A fitted model's guesses for possibly hypothetical materials (not first-principles results).

ML-r2SCAN run on (11-23) Ca2In3Mn surface (R-3m) finished: electron work function = 3.5 eV
ML-PBEsol run on (100) AgBa3Ga surface (C2/m) finished: electron work function = 2.4 eV
ML-r²SCAN+rVV10 run on Y3As2Te (P-3m1), (01-11) surface finished: electron work function = 3.2 eV
ML-r²SCAN+rVV10 run on (112) NaPb4Se5 surface (Immm) finished: electron work function = 5.0 eV
ML-r2SCAN run on (112) Cr2NbV surface (Immm) finished: electron work function = 4.5 eV
ML-r²SCAN+rVV10 run on AuRhTe4 (C2/m), (100) surface finished: electron work function = 5.1 eV
ML-r2SCAN run on (100) Ir2MoOs surface (Cmcm) finished: electron work function = 5.1 eV
ML-r2SCAN run on (210) Mg2PdSn surface (F-43m) finished: electron work function = 3.9 eV
ML-r2SCAN run on (10-12) CuLaRh surface (P63/mmc) finished: electron work function = 3.1 eV
ML-r2SCAN run on (100) MgNi4Zr surface (F-43m) finished: electron work function = 4.2 eV
ML-r2SCAN run on (02-21) Ge7Na3 surface (R-3m) finished: electron work function = 3.7 eV
ML-r²SCAN+rVV10 run on (10-17) SbTi3ZnZr3 surface (R3) finished: electron work function = 3.7 eV
ML-r2SCAN run on (100) Al4Ir2Pr surface (P42/mnm) finished: electron work function = 3.1 eV
ML-r2SCAN run on TlIr2O6 (P42/mnm), (100) surface finished: electron work function = 6.3 eV
ML-r2SCAN run on (210) HfTc2W surface (Fm-3m) finished: electron work function = 4.0 eV
ML-r2SCAN run on (120) Pt3Sc2Zn2 surface (Ibam) finished: electron work function = 4.0 eV